Machine-learning estimates, not calculations

a BaNb4O6(001)/hexagonal Co(0001) stack was studied in surrogate r²SCAN+rVV10, where its work per unit area to separate the interface into two free surfaces equals 1.7 J/m2.
Within surrogate r²SCAN+rVV10, a tetragonal BaTiO3(100)/CdCN2(01-12) stack is found to have a work per unit area to separate the interface into two free surfaces of 0.7 J/m2.
Within surrogate r²SCAN+rVV10, a VFeSb(110)/ZnSnAs2(110) stack is found to have a work per unit area to separate the interface into two free surfaces of 2.4 J/m2.
a Mo(110)/Li(100) stack was studied in surrogate r²SCAN+rVV10, where its work per unit area to separate the interface into two free surfaces equals 2 J/m2.
a CuAlS2(110)/TiNiSn(110) stack was studied in surrogate r²SCAN+rVV10, where its work per unit area to separate the interface into two free surfaces equals 1.6 J/m2.
Within surrogate r²SCAN+rVV10, a SrTl(100)/TaN(11-20) (P-62m) stack is found to have a work per unit area to separate the interface into two free surfaces of 2.4 J/m2.
a TaNi2(110)/SrHg(100) stack was studied in surrogate r²SCAN+rVV10, where its work per unit area to separate the interface into two free surfaces equals 2.4 J/m2.
a hexagonal Si3N4(10-10)/BaMg2As2(0001) stack was studied in surrogate r²SCAN+rVV10, where its work per unit area to separate the interface into two free surfaces equals 1.9 J/m2.
a CrB(010)/SiGe(110) stack was studied in surrogate r²SCAN+rVV10 (remark: this method failed a lab check: work of separation), where its work per unit area to separate the interface into two free surfaces equals 4 J/m2.
a TiSi2(001) (Cmcm)/HoS(100) stack was studied in surrogate r²SCAN+rVV10, where its work per unit area to separate the interface into two free surfaces equals 1.5 J/m2.
Within surrogate r²SCAN+rVV10, a PtIn2(111)/Co2MnGa(100) stack is found to have a work per unit area to separate the interface into two free surfaces of 2.6 J/m2.
Within surrogate r²SCAN+rVV10, a SrMg2As2(0001)/GaP(111)A stack is found to have a work per unit area to separate the interface into two free surfaces of 1.1 J/m2.
a Ti3Al(0001)/ScPd3(111) stack was studied in surrogate r²SCAN+rVV10, where its work per unit area to separate the interface into two free surfaces equals 4.3 J/m2.
a TaNi2(112)/Mg(0001) stack was studied in surrogate r²SCAN+rVV10, where its work per unit area to separate the interface into two free surfaces equals 2.9 J/m2.
Within surrogate r²SCAN+rVV10, F-43m TiPtGe(110) on Pm-3m BaSnO3(100) is found to have a work per unit area to separate the interface into two free surfaces of 2.7 J/m2.
a TiSe(10-10)/GaO2H(100) stack was studied in surrogate r²SCAN+rVV10 (remark: this method failed a lab check: work of separation), where its work per unit area to separate the interface into two free surfaces equals 0.2 J/m2.
a Th(111)/Mo2GaC(0001) stack was studied in surrogate r²SCAN+rVV10, where its work per unit area to separate the interface into two free surfaces equals 4 J/m2.
P-3m1 Ni2In3(0001) on R-3 YI3(0001) was studied in surrogate r²SCAN+rVV10 (remark: this method failed a lab check: work of separation), where its work per unit area to separate the interface into two free surfaces equals 0.3 J/m2.
Pnma SrCaSn(001) on I-42d SiO2(101) was studied in surrogate r²SCAN+rVV10, where its work per unit area to separate the interface into two free surfaces equals 2.6 J/m2.
Within surrogate r²SCAN+rVV10, a Mg(0001) coating on Na2O(110) (antifluorite type) (remark: this method failed a lab check: a work of adhesion's change between two substrates) is found to have a reversible work per unit area to separate the interface into two free surfaces of 1 J/m2.
Within surrogate r²SCAN+rVV10, a GaAs(100)/Cu3TaTe4(100) stack is found to have a work per unit area to separate the interface into two free surfaces of 0.8 J/m2.
Within surrogate r²SCAN+rVV10, Im-3m W(110) on R-3m Sr3V2O8(01-12) (remark: this method failed a lab check: work of separation) is found to have a work per unit area to separate the interface into two free surfaces of 1.2 J/m2.
Within surrogate r²SCAN+rVV10, an Y2C3(110)/NaCl(100) stack (remark: this method failed a lab check: work of separation) is found to have a work per unit area to separate the interface into two free surfaces of 0.7 J/m2.
C2/m TaTe2(20-1) on R-3m Ge4As2Te7(0001) was studied in surrogate r²SCAN+rVV10 (remark: this method failed a lab check: work of separation), where its work per unit area to separate the interface into two free surfaces equals 0.3 J/m2.
Within surrogate r²SCAN+rVV10, C2/m CuAl(001) on F-43m NbFeSb(110) (remark: this method failed a lab check: work of separation) is found to have a work per unit area to separate the interface into two free surfaces of 2.6 J/m2.
Within surrogate r²SCAN+rVV10, a Tm(0001)/HgCdTe2(112) [zincblende (110)] stack (remark: this method failed a lab check: work of separation) is found to have a work per unit area to separate the interface into two free surfaces of 2.2 J/m2.
an Au(111)/TiS3(001) stack was studied in surrogate r²SCAN+rVV10 (remark: this method failed a lab check: work of separation), where its work per unit area to separate the interface into two free surfaces equals 0.6 J/m2.
Within surrogate r²SCAN+rVV10, a Ta2AlC(0001)/Ni2B(110) stack is found to have a work per unit area to separate the interface into two free surfaces of 5.4 J/m2.
a HfB2(11-20)/TmTl(110) stack was studied in surrogate r²SCAN+rVV10, where its work per unit area to separate the interface into two free surfaces equals 2.9 J/m2.
Within surrogate r²SCAN+rVV10, a TiC(100)/AuSn(10-10) stack is found to have a work per unit area to separate the interface into two free surfaces of 1.3 J/m2.
a HfW2(100)/MgSe(100) stack was studied in surrogate r²SCAN+rVV10 (remark: this method failed a lab check: work of separation), where its work per unit area to separate the interface into two free surfaces equals 2.5 J/m2.
an Y2BiO2(103)/Ti5Te4(110) stack was studied in surrogate r²SCAN+rVV10, where its work per unit area to separate the interface into two free surfaces equals 0.8 J/m2.